Compound & Method & Remark & Predicted Eg (Tauc) [eV] \\
\hline
amorphous Te-Nb-Ga-S (9 at.% Nb, 6 at.% Ga and 3 at.% S, balance Te) & ML-r2SCAN with HSE06's shift & a learned potential made the glass; this method failed a lab check & 0.6 \\
amorphous Ge-Sr-Ga (31 at.% Sr and 14 at.% Ga, balance Ge) & ML-r2SCAN with HSE06's shift & a learned potential made the glass; this method failed a lab check & 1.3 \\
amorphous niobium tantalum zirconium silicon oxide (Nb0.44Ta0.23Zr0.17Si0.16O2.335) & ML-r2SCAN with HSE06's shift & a learned potential made the glass; this method failed a lab check & 4.4 \\
amorphous Hf29.1K13.7O41.1N16 & ML-r2SCAN with HSE06's shift & a learned potential made the glass; this method failed a lab check & 3.7 \\
amorphous Te12Ni11Sb77 & ML-r2SCAN with HSE06's shift & a learned potential made the glass; this method failed a lab check & 0.5 \\
amorphous tellurium titanium tantalum gallium oxide (Te0.37Ti0.26Ta0.21Ga0.16O2.025) & ML-r2SCAN with HSE06's shift & a learned potential made the glass; this method failed a lab check & 3.9 \\
amorphous Si84Mg16 oxynitride with 14% N & ML-r2SCAN with HSE06's shift & a learned potential made the glass; this method failed a lab check & 6.0 \\
amorphous Ga-Se-Ge (35 at.% Se and 12 at.% Ge, balance Ga) & ML-r2SCAN with HSE06's shift & a learned potential made the glass; this method failed a lab check & 1.0 \\